ML estimates for real and hypothetical materials:

formula; symmetry; system; functional; vacuum work function [eV]
AuHg2; P63/mmc, no. 194; (0001) face; ML-r2SCAN+rVV10; 4.31
Zr10Zn4Ga3W3; Pmm2; (001) surface; ML-r2SCAN; 3.67